Estimated by a model fitted to DFT

## P63mc Ru7B3(11-20) on Fm-3m Th(111)
ML-predicted r²SCAN+rVV10 results
ideal work of separation (W_sep): 4.68 J/m^2

## tetragonal LaOCl(001) covered by orthorhombic Ir₂Si(001)
ML-predicted r²SCAN+rVV10 results
remark: this method failed a lab check: work of separation
ideal work of separation (W_sep): 0.46 J/m^2

## Pm-3m FeRh(110) on F-43m CdS(110)
ML-predicted r²SCAN+rVV10 results
remark: this method failed a lab check: work of separation
ideal work of separation (W_sep): 1.57 J/m^2

## P4/mmm TiAl(001) on P-3m1 Ho2O2Se(0001)
ML-predicted r²SCAN+rVV10 results
remark: this method failed a lab check: work of separation
ideal work of separation (W_sep): 2.32 J/m^2